According to ML-HSE06, As on Ge's site in In2GeS4 in Pnma (remark: further charges may be stable) has a (1+/0) thermodynamic transition level above the valence band edge of 1.18 eV. At the ML-HSE06 level, an O interstitial (O_i) in YBS3O12 in C2/c (remark: further charges may be stable) shows a (1+/0) thermodynamic transition level above the valence band edge of 1.59 eV. At the ML-r2SCAN with HSE06 band edges level, Mn on Ti's site in La2TiO5 in Pnma (remark: further charges may be stable) shows a (1+/0) thermodynamic transition level above the valence band edge of 1.54 eV. According to ML-HSE06, N on the Si site (NSi) in Ag2HgSiS4 in Pmn21 (remark: further charges may be stable) has a (1+/0) thermodynamic transition level above the valence band edge of 0.91 eV. At the ML-HSE06 level, an As monovacancy (VAs) in Ca3Ga2As4 in C2/c (remark: further charges may be stable) shows a (1+/0) thermodynamic transition level above the valence band edge of 0.47 eV. According to ML-HSE06, Cu on the As site (CuAs) in ZnInAsTe in R3m (remark: further charges may be stable) has a (1+/0) thermodynamic transition level above the valence band edge of 0.17 eV. According to ML-HSE06, a Rh interstitial (Rh_i) in ErRhF6 in R-3 (remark: further charges may be stable; 4f levels left out) has a (1+/0) thermodynamic transition level above the valence band edge of 2.79 eV. According to ML-r2SCAN+rVV10 with HSE06 band edges, O vacancy in ZrGeO3 in Pnma (remark: further charges may be stable) has a (1+/0) thermodynamic transition level above the valence band edge of 1.63 eV. According to ML-HSE06, Sn on the In site (SnIn) in InN in P63mc (remark: further charges may be stable) has a (1+/0) thermodynamic transition level above the valence band edge of 0.62 eV. At the ML-HSE06 level, vanadium on the Be site in Ag2BeSnTe4 in I-4 (remark: further charges may be stable) shows a (1+/0) thermodynamic transition level above the valence band edge of 0.41 eV. According to ML-DD-RSH-CAM, a S monovacancy (VS) in Cs2TeS4 in C2/m (remark: further charges may be stable) has a (1+/0) thermodynamic transition level above the valence band edge of 0.64 eV. According to ML-DD-RSH-CAM, Mo on V's site in Mg2V2O7 in P-1 (remark: further charges may be stable) has a (1+/0) thermodynamic transition level above the valence band edge of 3.43 eV. At the ML-HSE06 level, dysprosium on the ruthenium site in tetragonal RuP4 in P41212 (remark: further charges may be stable; 4f levels left out) shows a (1+/0) thermodynamic transition level above the valence band edge of 0.53 eV. According to ML-r2SCAN+rVV10 with HSE06 band edges, Gd on the Ni site (GdNi) in NiO2 in P-3m1 (remark: further charges may be stable; 4f levels left out) has a (1+/0) thermodynamic transition level above the valence band edge of 1.60 eV. According to ML-r2SCAN with HSE06 band edges, an O interstitial (O_i) in double perovskite Ba2InNbO6 (remark: further charges may be stable) has a (1+/0) thermodynamic transition level above the valence band edge of 0.94 eV. At the ML-r2SCAN+rVV10 with HSE06 band edges level, P on the S site (PS) in Rb2CoPd2S4 in Fmmm (remark: further charges may be stable) shows a (1+/0) thermodynamic transition level above the valence band edge of 0.40 eV. At the ML-HSE06 level, Si on the B site (SiB) in BaAl2O(BO3)2 in R32 (remark: further charges may be stable) shows a (1+/0) thermodynamic transition level above the valence band edge of 3.21 eV. At the ML-HSE06 level, F on the O site (FO) in Mg3MoO6 in R3 (remark: further charges may be stable) shows a (1+/0) thermodynamic transition level above the valence band edge of 3.14 eV. According to ML-r2SCAN with HSE06 band edges, H in an interstitial position (H_i) in GeO2 in Pbcn (remark: further charges may be stable) has a (1+/0) thermodynamic transition level above the valence band edge of 3.97 eV. At the ML-HSE06 level, a Sb-on-In antisite (SbIn) in Ga7InSb8 in F-43m (remark: further charges may be stable) shows a (1+/0) thermodynamic transition level above the valence band edge of 0.64 eV. At the ML-HSE06 level, Pr on the Sr site (PrSr) in Sr4HgF10 in I4/m (remark: further charges may be stable; 4f levels left out) shows a (1+/0) thermodynamic transition level above the valence band edge of 5.04 eV. At the ML-r2SCAN with HSE06 band edges level, H in an interstitial position (H_i) in ferroelectric orthorhombic HfO2 (remark: further charges may be stable) shows a (1+/0) thermodynamic transition level above the valence band edge of 4.13 eV. According to ML-r2SCAN with HSE06 band edges, a Se monovacancy (VSe) in InTb3Se6 in P21/m (remark: further charges may be stable; 4f levels left out) has a (1+/0) thermodynamic transition level above the valence band edge of 1.11 eV. According to ML-r2SCAN+rVV10 with HSE06 band edges, interstitial H in LiBiSe2 in Fd-3m (remark: further charges may be stable) has a (1+/0) thermodynamic transition level above the valence band edge of 1.47 eV. According to ML-r2SCAN with HSE06 band edges, Se on Cd's site in Cd3BeSe4 in P-43m (remark: further charges may be stable) has a (1+/0) thermodynamic transition level above the valence band edge of 0.56 eV. At the ML-HSE06 level, Nb on the Zr site (NbZr) in SrZr4(PO4)6 in R-3 (remark: further charges may be stable) shows a (1+/0) thermodynamic transition level above the valence band edge of 3.96 eV. According to ML-r2SCAN with HSE06 band edges, a P monovacancy (v_P) in Ca6V3InP15N11 in P-1 (remark: further charges may be stable) has a (1+/0) thermodynamic transition level above the valence band edge of 0.84 eV. According to ML-HSE06, an O interstitial (O_i) in NiPdTeO6 in P312 (remark: further charges may be stable) has a (1+/0) thermodynamic transition level above the valence band edge of 0.97 eV. According to ML-DD-RSH-CAM, a N-on-B antisite (NB) in BScN2 in Pmc21 (remark: further charges may be stable) has a (1+/0) thermodynamic transition level above the valence band edge of 1.52 eV. According to ML-DD-RSH-CAM, a Sn interstitial (Sn_i) in GeSn2O5 in Cmcm (remark: further charges may be stable) has a (1+/0) thermodynamic transition level above the valence band edge of 2.75 eV. According to ML-HSE06, La on Hg's site in Ag2HgGeS4 in Pc (remark: further charges may be stable) has a (1+/0) thermodynamic transition level above the valence band edge of 1.54 eV. At the ML-HSE06 level, a Bi monovacancy (VBi) in Ca3BiN in Pm-3m (remark: further charges may be stable) shows a (1+/0) thermodynamic transition level above the valence band edge of 1.04 eV.